Surrogate-model predictions (not simulated directly):

MgSiP2 (I-42d, No. 122), (110) surface plane by ML-RPBE => RPBE ΔE_ads(*C) 3.55 eV
Ba2Sn3O8 (R-3m, No. 166) by ML-DFT (r2SCAN) => K_0 108 GPa
AgGe2Pt5Rh (I4_1/a, No. 88), (001) surface plane by ML-DFT-LDA => surface energy γ 1.66 J/m²
BaIn2Ge2 (I4/mmm, No. 139) by ML-DFT (PBEsol) => electrical resistivity at 300 K 36.9 μΩ·cm